Estimated by a model fitted to DFT

Formula	Theory	Remark	Work of separation [J/m2]
cubic Cu$_{3}$Au(111)/β-Mg$_{2}$Si(111) stack	ML-predicted r2SCAN+rVV10	this method failed a lab check: work of separation	1.55
tetragonal WSi$_{2}$(110)/bct In(001) stack	ML-predicted r2SCAN+rVV10	-	1.84
monoclinic Cu$_{6}$Sn$_{5}$(001)/tetragonal CuMnAs(100) stack	ML-predicted r2SCAN+rVV10	-	1.95
C15 PrPt$_{2}$(111)/hexagonal Ru(10-11) stack	ML-predicted r2SCAN+rVV10	-	4.16
Pnma Ni2Si(001) on Im-3m Ra(110)	ML-predicted r2SCAN+rVV10	-	2.14
R-3m As(0001) on P21/c MoO2(10-1)	ML-predicted r2SCAN+rVV10	-	0.48
β-Co(100)/orthorhombic YSi(010) stack	ML-predicted r2SCAN+rVV10	-	2.7
hexagonal Nb$_{2}$GaC(0001)/orthorhombic IrSi(010) stack	ML-predicted r2SCAN+rVV10	-	5.05
cubic CoAl(111)/tetragonal BaTiO$_{3}$(100) stack	ML-predicted r2SCAN+rVV10	this method failed a lab check: work of separation	2.42
cubic Fe(100)/cubic CuI(100) stack	ML-predicted r2SCAN+rVV10	this method failed a lab check: work of separation	1.2
hexagonal Y$_{5}$Ge$_{3}$(10-10)/orthorhombic BaAg$_{2}$(112) stack	ML-predicted r2SCAN+rVV10	-	1.63
Sn(100) on WSi2(101) (molybdenum disilicide structure)	ML-predicted r2SCAN+rVV10	this method has passed no lab check, and failed one on pairs that react	1.66
tetragonal TaRu(101)/trigonal Er$_{2}$O$_{2}$Se(01-11) stack	ML-predicted r2SCAN+rVV10	this method failed a lab check: work of separation	2
D88 Ti$_{5}$Si$_{3}$(10-10)/rhombohedral RbTmO$_{2}$(10-14) stack	ML-predicted r2SCAN+rVV10	this method failed a lab check: work of separation	1.86
rhombohedral MgAl$_{2}$Se$_{4}$(0001)/trigonal BaMg$_{2}$P$_{2}$(0001) stack	ML-predicted r2SCAN+rVV10	-	0.31
hexagonal Ru(10-10)/hexagonal Ta$_{2}$AlC(0001) stack	ML-predicted r2SCAN+rVV10	-	6.43
tetragonal Mo$_{2}$B(101)/α-Ti$_{3}$AlC$_{2}$(0001) stack	ML-predicted r2SCAN+rVV10	-	4.74
hexagonal CrSi$_{2}$(10-10)/tetragonal Ba$_{3}$In$_{2}$O$_{6}$(001) stack	ML-predicted r2SCAN+rVV10	-	2.08
Immm Na2PtO2(011) on I4/mmm Pr2O2Te(101)	ML-predicted r2SCAN+rVV10	-	1.04
body-centered cubic V(100)/tetragonal PbTiO$_{3}$(100) stack	ML-predicted r2SCAN+rVV10	this method failed a lab check: work of separation	3.08
P6/mmm TiB2(0001) on P63/mmc Os(0001)	ML-predicted r2SCAN+rVV10	-	6.19
hexagonal PtSn(10-10)/orthorhombic Bi$_{2}$TeO$_{5}$(100) stack	ML-predicted r2SCAN+rVV10	this method failed a lab check: work of separation	0.51
F-43m AlP(110) on R-3m NaScO2(0001)	ML-predicted r2SCAN+rVV10	-	0.5
monoclinic CuAl(10-1)/cubic Na$_{2}$Se(111) stack	ML-predicted r2SCAN+rVV10	this method failed a lab check: work of separation	0.78
hexagonal WN(0001)/tetragonal Ta$_{2}$Si(112) stack	ML-predicted r2SCAN+rVV10	-	5.96
I4/m Ta4N5(100) on I4/mcm TiSb2(101)	ML-predicted r2SCAN+rVV10	-	1.98
cubic La(100)/orthorhombic Pd$_{3}$B(001) stack	ML-predicted r2SCAN+rVV10	-	3.22
hexagonal Pd$_{2}$Ge(10-10)/tetragonal CaO$_{2}$(001) stack	ML-predicted r2SCAN+rVV10	this method failed a lab check: work of separation	0.86
FeB-type ZrGe(001)/tetragonal CuInSe$_{2}$(101) stack	ML-predicted r2SCAN+rVV10	this method failed a lab check: work of separation	1.18
orthorhombic CrB(111)/hexagonal WB$_{2}$(0001) stack	ML-predicted r2SCAN+rVV10	-	5.93
monoclinic Pd$_{7}$Se$_{2}$(100)/cubic HoTl(111) stack	ML-predicted r2SCAN+rVV10	-	3.6
hexagonal WB$_{2}$(0001)/hexagonal Sr(10-11) stack	ML-predicted r2SCAN+rVV10	-	2.41